Values estimated by a neural network for possibly hypothetical materials (not simulated directly).

compound & functional & remark & E$_{form}$ [eV atom⁻¹] \\
\hline
amorphous Si61Sr39 oxynitride with 40% N & ML-r2SCAN meta-GGA & a learned potential made the glass & -2.3 \\
amorphous Si61Al34Ta5 oxide & ML-r2SCAN meta-GGA & a learned potential made the glass & -3.0 \\
amorphous silicon magnesium oxynitride (Si$_{0.87}$Mg$_{0.13}$O$_{1.407}$N$_{0.309}$) & ML-r2SCAN meta-GGA & a learned potential made the glass & -2.5 \\
amorphous silicon-arsenic-antimony-tellurium-sulfur (3 at.% Si, 15 at.% As, 7 at.% Sb, 18 at.% Te and 57 at.% S) & ML-r²SCAN+D3 & a learned potential made the glass & -0.1 \\
amorphous Al69Si31 oxynitride with 11% N & ML-r2SCAN meta-GGA & a learned potential made the glass & -2.8 \\
amorphous Al$_{0.53}$Si$_{0.36}$Ta$_{0.11}$O$_x$ & ML-r2SCAN meta-GGA & a learned potential made the glass & -3.0 \\
amorphous Si76Y17Ta7 oxynitride with 27% N & ML-r2SCAN meta-GGA & a learned potential made the glass & -2.5 \\
amorphous silicon aluminum oxynitride (Si$_{0.61}$Al$_{0.39}$O$_{1.058}$N$_{0.498}$) & ML-r2SCAN meta-GGA & a learned potential made the glass & -2.3 \\
amorphous As32Ga6Si6Se46Te10 & ML-r²SCAN+D3 & a learned potential made the glass & -0.1 \\
amorphous As60Sr40 oxynitride with 14% N & ML-r2SCAN meta-GGA & a learned potential made the glass & -2.2 \\
amorphous silicon aluminum yttrium oxynitride (Si$_{0.75}$Al$_{0.14}$Y$_{0.11}$O$_{1.582}$N$_{0.195}$) & ML-r2SCAN meta-GGA & a learned potential made the glass & -2.8 \\
amorphous Si$_{0.66}$Mg$_{0.19}$Al$_{0.15}$O$_x$ & ML-r2SCAN meta-GGA & a learned potential made the glass & -2.9 \\